Estimated by a model fitted to DFT

* wurtzite GaN (P6₃mc, hexagonal), complex of substitutional Nb on the Ga site and substitutional Li on the Ga site: ML-estimated DFT-HSE06 binding energy of the complex (Li_Ga′′ + Nb_Ga•• ⇌ (Li_Ga–Nb_Ga)×, > 0 is attractive) 2.25 eV
* zinc blende SiGe, complex of interstitial Be and substitutional Zr on the Ge site, atomically ordered alloy: ML-predicted DFT-HSE06 binding energy of the complex (Zr_Ge× + Beᵢ•• ⇌ (Zr_Ge–Beᵢ)••, > 0 is attractive) 0.35 eV
* monoclinic Ga₂O₃, complex of interstitial vanadium and substitutional F on the O site: surrogate DFT-HSE06 (remark: shallow levels aren't counted) Ec − ε(+1/+2) 0.66 eV
* HfO₂ (Pca2₁, orthorhombic), complex of an O-on-Hf antisite defect and substitutional I on the O site: surrogate DFT-HSE06 (remark: shallow levels aren't counted) ε(-5/-4) − Ev 5.3 eV
* hexagonal BN, complex of substitutional Cd on the B site and substitutional C on the B site: ML-estimated DFT-HSE06 (remark: shallow levels aren't counted) ε(0/+1) − Ev 0.83 eV
* α-quartz SiO2 (P3221), Be on Si's site next to P on Si's site: ML-predicted DFT-HSE06 (remark: shallow levels aren't counted) ε(-1/0) − Ev 2.08 eV
* B4 ZnO, complex of interstitial Mn and an O monovacancy: ML-DFT-HSE06 binding energy of the complex (V_O•• + Mnᵢ•• ⇌ (V_O–Mnᵢ)••••, > 0 is attractive) -1.23 eV
* 4H-SiC (P6₃mc, hexagonal), complex of interstitial F and substitutional Mg on the C site: estimated DFT-HSE06 binding energy of the complex (neutral defects, > 0 is attractive) 3.18 eV
* monoclinic ZrO₂ (P2₁/c, monoclinic), complex of substitutional W on the Zr site and substitutional F on the O site: ML-predicted DFT-HSE06 binding energy of the complex (F_O• + W_Zr′ ⇌ (F_O–W_Zr)×, > 0 is attractive) 0.3 eV
* beta-Si₃N₄ (P6₃/m, hexagonal), complex of substitutional P on the Si site and substitutional In on the Si site: ML-predicted DFT-HSE06 binding energy of the complex (In_Si× + P_Si• ⇌ (In_Si–P_Si)•, > 0 is attractive) 0.38 eV
* rutile SnO₂ (P4₂/mnm, tetragonal), complex of interstitial Fe and substitutional Nb on the Sn site: surrogate DFT-HSE06 binding energy of the complex (Nb_Sn• + Feᵢ• ⇌ (Nb_Sn–Feᵢ)••, > 0 is attractive) -0.26 eV
* diamond cubic Si (Fd3̄m, cubic), complex of interstitial Na and interstitial F: surrogate DFT-HSE06 binding energy of the complex (Fᵢ• + Naᵢ• ⇌ (Fᵢ–Naᵢ)••, > 0 is attractive) -0.15 eV